Machine-learning estimates, not calculations

A Ca_In-O_i pair in bixbyite indium oxide [Ia-3] was studied in ML-estimated HSE06 (remark: shallow levels aren't counted), where its donor level (0/1+) above Ev equals 1.24 eV.

A Cu_Hf-Zr_Hf pair in monoclinic hafnium oxide [P21/c] was studied in estimated HSE06 (remark: shallow levels aren't counted), where its double acceptor level (2-/1-) below Ec equals 3.71 eV.

Within surrogate HSE06, a Cl_C-Si_i pair in 4H-silicon carbide [P63mc] is found to have a binding energy of the complex (energy released on pairing) for (Cl_C–Si_i)^{•••••} formed from Cl_C^{•••} + Si_i^{••} of -3.29 eV.

Within ML-estimated HSE06, a Cl_O-Mg_Be pair in wurtzite beryllium oxide is found to have a binding energy of the complex (energy released on pairing) for (Cl_O–Mg_Be)^{•••} formed from Cl_O^{••} + Mg_Be^{•} of 0.26 eV.

A C_S-La_Mo pair in 2H-molybdenum disulfide [P63/mmc] was studied in estimated HSE06, where its binding energy of the complex (energy released on pairing) for (C_S–La_Mo)′′ formed from C_S′ + La_Mo′ equals 0.01 eV.

Within surrogate HSE06, a vacancy of Zr next to interstitial Be in monoclinic ZrO2 [P21/c] (remark: shallow levels aren't counted) is found to have a double donor level (1+/2+) above Ev of 1.09 eV.

Within estimated HSE06, As migration by the vacancy mechanism in ZnSe [F-43m] (zinc-blende, on Se's site, paired with a vacancy of Se, charge -1) is found to have a migration barrier of 2.39 eV.

A Cu_Ga-W_Ga pair in wurtzite gallium nitride was studied in estimated HSE06, where its binding energy of the complex (energy released on pairing) for neutral pair from neutral constituents equals 4.39 eV.

Interstitial Fe next to interstitial H in α-quartz SiO2 [P3221] was studied in ML-HSE06, where its binding energy of the complex (energy released on pairing) for (Fe_i–H_i)^{×} formed from Fe_i^{×} + H_i^{×} equals 1.67 eV.

A Cu_Al-Sn_Al pair in alpha-alumina [R-3c] was studied in ML-estimated HSE06 (remark: shallow levels aren't counted), where its double donor level (1+/2+) above Ev equals 0.2 eV.

A W_Ga-Zn_Ga pair in beta-gallium oxide [C2/m] was studied in surrogate HSE06 (remark: shallow levels aren't counted), where its acceptor level (1-/0) above Ev equals 3.97 eV.

Migration of the zirconium interstitial in La2O3 (lanthanum oxide) [P-3m1] (hexagonal, 4+ charge state) was studied in ML-r2SCAN, where its migration barrier equals 1.7 eV.

Within surrogate HSE06, Ba on B's site next to a vacancy of N in h-BN [P63/mmc] (remark: shallow levels aren't counted) is found to have a double donor level (1+/2+) below Ec of 5.34 eV.

Within ML-estimated HSE06, a Ta_Hf-Zr_O pair in HfZrO4 (HZO) [Pc] (an ordered alloy) is found to have a binding energy of the complex (energy released on pairing) for (Ta_Hf–Zr_O)^{••} formed from Ta_Hf^{•} + Zr_O^{•} of 0.75 eV.

Within ML-estimated HSE06, a Nb_Si-Zr_Si pair in beta-silicon nitride (remark: shallow levels aren't counted) is found to have a donor level (0/1+) above Ev of 3 eV.

Within ML-predicted HSE06, an Ag_Si-Si_i pair in c-silicon is found to have a binding energy of the complex (energy released on pairing) for (Ag_Si–Si_i)^{×} formed from Ag_Si^{×} + Si_i^{×} of 3.09 eV.

Within surrogate HSE06, a B_In-Vac_In pair in zinc-blende indium phosphide [F-43m] is found to have a binding energy of the complex (energy released on pairing) for Fermi energy at the valence band edge of 0.38 eV.

A F_O-Mn_i pair in rutile tin dioxide [P42/mnm] was studied in ML-estimated HSE06 (remark: shallow levels aren't counted), where its double donor level (1+/2+) above Ev equals 2.24 eV.

Within surrogate HSE06, Be on Al's site next to Cl on N's site in wurtzite AlN [P63mc] is found to have a binding energy of the complex (energy released on pairing) for (Be_Al–Cl_N)′ formed from Be_Al′ + Cl_N^{×} of 1.17 eV.

Within ML-estimated r2SCAN, migration of the arsenic interstitial in C (carbon) [Fd-3m] (diamond-cubic, 1- charge state) is found to have a migration barrier of 4.53 eV.

P on S's site next to Se on S's site in 2H-WS2 [P63/mmc] was studied in ML-HSE06, where its binding energy of the complex (energy released on pairing) for Fermi energy at the conduction band edge equals -0.05 eV.

Sn migration by the interstitial mechanism in Y3Al5O12 [Ia-3d] (garnet, charge 0) was studied in estimated HSE06, where its migration barrier equals 0.7 eV.

A Si_Zn-Vac_Zn pair in InGaZnO4 (IGZO) [P2/m] (an ordered alloy) was studied in surrogate HSE06, where its binding energy of the complex (energy released on pairing) for (Si_Zn–Vac_Zn)^{••} formed from Si_Zn^{••} + Vac_Zn^{×} equals 0.67 eV.